# Estimates from a network trained on simulations for known or invented materials (not first-principles results)

ML-r²SCAN+U run on triclinic cadmium gallium oxide CdGaO3 in P-1, #2 finished: electron effective mass m* = 0.4 m_0
ML-HSE06 with spin-orbit coupling where it matters, over all directions run on La2BeO4 in I-42d finished: electron effective mass m* = 1.4 m_0
ML-DFT (r2SCAN) run on tetragonal CaZnPF in P4/nmm, #129 finished: electron effective mass m* = 0.3 m_0
ML-DFT (r2SCAN) run on orthorhombic KUO2(BO3) in Pbcm, #57 finished: electron effective mass m* = 28 m_0
ML-r²SCAN+rVV10 run on K2Li3Br5 in C2/m finished: electron effective mass m* = 0.4 m_0
ML-r²SCAN+rVV10 run on monoclinic barium iodate in P2_1/c, #14 finished: electron effective mass m* = 2.1 m_0
ML-r²SCAN+rVV10 run on RbBaVS4 in P21/m finished: electron effective mass m* = 2.2 m_0
ML-DFT (r2SCAN) run on monoclinic lanthanum indium nitride La2InN3 in C2/c, #15 finished: electron effective mass m* = 1.0 m_0
ML-DFT (r2SCAN) run on monoclinic strontium zirconium fluoride SrZr2F10 in C2/c, #15 finished: electron effective mass m* = 6 m_0
ML-r²SCAN+rVV10 run on trigonal Mg3H13Se3N3O10 in P321, #150 finished: electron effective mass m* = 1.4 m_0
ML-DFT (r2SCAN) run on CH4O7P2Pu in P-1 finished: electron effective mass m* = 30 m_0
ML-r²SCAN+rVV10 run on hexagonal Ca3(BO3)P in P6_3/mmc, #194 finished: electron effective mass m* = 0.6 m_0
ML-r²SCAN+rVV10 run on monoclinic Cd3PI2Br in Pm, #6 finished: electron effective mass m* = 0.21 m_0
ML-DFT (r2SCAN) run on monoclinic ScGaSiO5 in P2_1/c, #14 finished: electron effective mass m* = 0.7 m_0
ML-DFT (r2SCAN) run on rhombohedral calcium magnesium sulfide Ca3Mg5S8 in R-3m, #166 finished: electron effective mass m* = 0.5 m_0
ML-r²SCAN+U run on monoclinic strontium vanadium tungsten sulfide SrVWS6 in C2, #5 finished: electron effective mass m* = 5 m_0
ML-r²SCAN+rVV10 run on monoclinic C8H10Mn3N8S10 in P2_1/c, #14 finished: electron effective mass m* = 10 m_0
ML-r²SCAN+rVV10 run on triclinic lithium silver arsenide Li5AgAs2 in P-1, #2 finished: electron effective mass m* = 0.3 m_0
ML-r²SCAN, without spin-orbit coupling, over all directions run on KVTeO6 in P-31c finished: electron effective mass m* = 1.2 m_0
ML-DFT (r2SCAN) run on triclinic Cs3TaMn4GaH18Ir4 in P1, #1 finished: electron effective mass m* = 2.1 m_0
ML-DFT (r2SCAN) run on GaBF4 in Pnma finished: electron effective mass m* = 0.9 m_0
ML-DFT (r2SCAN) run on monoclinic barium bismuth rhenium oxide Ba2BiReO6 in P2_1/c, #14 finished: electron effective mass m* = 1.5 m_0
ML-r²SCAN+rVV10 run on triclinic Ge8H12Br2O in P-1, #2 finished: electron effective mass m* = 1.0 m_0
ML-r²SCAN+rVV10 run on CsLiCdTe2 in I-4m2 finished: electron effective mass m* = 0.22 m_0
ML-r²SCAN+U run on monoclinic barium neodymium iridium oxide Ba2NdIrO6 in C2/m, #12 finished: electron effective mass m* = 1.6 m_0
ML-DFT (r2SCAN) run on orthorhombic NaSnB5O9 in Imm2, #44 finished: electron effective mass m* = 1.8 m_0
ML-r²SCAN+U run on trigonal Rb3V(PO4)2 in P-3m1, #164 finished: electron effective mass m* = 4 m_0
ML-r²SCAN+rVV10 run on cubic potassium molybdenum selenide K2MoSe4 in P2_13, #198 finished: electron effective mass m* = 1.9 m_0
ML-r²SCAN+rVV10 run on tetragonal cadmium indium gallium sulfide CdInGaS4 in I-4, #82 finished: electron effective mass m* = 0.24 m_0
ML-r²SCAN+rVV10 run on triclinic sodium yttrium bismuth sulfide Na3YBi2S6 in P1, #1 finished: electron effective mass m* = 0.5 m_0
ML-DFT (r2SCAN) run on orthorhombic Ag2GeOS2 in Cmc2_1, #36 finished: electron effective mass m* = 0.23 m_0
ML-r²SCAN, without spin-orbit coupling, over all directions run on monoclinic Cs2LaTh5O11N in P2_1/m, #11 finished: electron effective mass m* = 1.0 m_0